ML estimates for possibly hypothetical materials.

crystal, symmetry, case, theory, remark, result
P6/mmm LaCu2(10-11) on Pbcn AlNbO4(010), -, -, ML-r2SCAN+rVV10 with HSE06 band edges, this method failed a lab check, electron barrier 0.44 eV
orthorhombic tungsten cobalt boride (WCo2B4), No. 71, -, ML-r2SCAN+rVV10, -, estimated band gap 0.00 eV
amorphous Si55La33Fe12 oxide, -, -, ML-r2SCAN+rVV10, a learned potential made the glass, density 4.18 g/cm³
tetragonal silver zinc indium sulfide (AgZnInS3), No. 122, (1 1 0)-oriented surface, ML-r²SCAN, -, ionization potential 6.13 eV